Task: estimate the ML-DFT-r2SCAN result for CuZn3Sn2S8 in Amm2 (remark: without LO-TO splitting).
Answer: maximum zone-center phonon frequency (no LO-TO splitting) 357 1/cm

Task: estimate the ML-DFT-r2SCAN result for Cu4Fe4LaP14Zn in R-3m, rhombohedral.
Answer: compression modulus 138 GPa